Compound	Space group	Case	Theory	Result
Mo(110)/LiF(001) (rock salt type) interface	-	-	ML-r²SCAN+rVV10	spacing 2.74 Å
MgTa5	#38	-	ML-r2SCAN meta-GGA	resistivity times mean free path along worst axis 18.6 ×10⁻¹⁶ Ω m²
ErAsGe	#63	-	ML-r2SCAN meta-GGA	interband ε2 (0.5 eV) 40.9
Cu2TeF8	#12	-	ML-r2SCAN meta-GGA	cohesive energy 3.41 eV/atom
Sc3As2Rh9Se4S6	#187	-	ML-r2SCAN meta-GGA	interband ε2 (5 eV) 7.44
CrCo2CuC	#123	-	ML-r2SCAN meta-GGA	interband ε2 (1.25 eV) 26.5
NaTi4V5C8Sb2	R-3m	-	ML-r2SCAN meta-GGA	mean interband ε2 from 800 to 2500 nm 35.5
Tl4CrSn3Se8	#115	-	ML-r2SCAN meta-GGA	density 6.89 g/cm³
Ra3As2	#122	-	ML-r²SCAN+rVV10 shifted to the HSE06 gap	onset of direct absorption at 1 per μm 1.09 eV
Nb5Ge3B	#140	-	ML-r2SCAN meta-GGA	mean sound speed 4.18 km/s
CrAsSe3	#62	-	ML-r²SCAN+rVV10 shifted to the HSE06 gap	birefringence at long wavelengths 0.29
Rb2HgTiTe4	#121	-	ML-r²SCAN+rVV10 shifted to the HSE06 gap	refractive index at long wavelengths 2.73
4H-CdBr2(0001) [4H polytype]/CrVO4-type InVO4(010) interface	-	-	ML-r²SCAN+rVV10 with HSE06 band edges	conduction offset (film less substrate) 1.13 eV
Rb3Ag3As2	#1	-	ML-r²SCAN with spin–orbit coupling	valence spin splitting 1.89 meV
Y2HgS4	#12	at 300 K	ML-r²SCAN+rVV10	median lifetime (heat carriers) 16.0 ps
Fe4Mo3O14	#132	-	ML-r²SCAN+U	Young's modulus 155 GPa
Rb2K12Se7	P-6	-	ML-PBE0	magnetic moment 0.000 μB per atom
Sr3HfV3Zn9O29	#1	-	ML-r²SCAN+U and HSE06	largest shear d 20.5 pC/N
La3MgZn2W6O24	#2	-	ML-r²SCAN with spin–orbit coupling	valence spin splitting 0.00 meV
HfNb2Sb	#63	-	ML-r²SCAN+rVV10	mean sound speed 2.49 km/s
Ti3VRu2W8N4	#47	-	ML-r2SCAN meta-GGA	reflectance (650 nm) 58.4 %
CuAlTeY	#24	-	ML-r2SCAN meta-GGA	transverse sound speed 2.51 km/s
InYScAlO6	#7	-	ML-r2SCAN meta-GGA	density 5.63 g/cm³
NiIr4Zn15	#123	-	ML-r2SCAN meta-GGA	resistivity times mean free path along best axis 10.4 ×10⁻¹⁶ Ω m²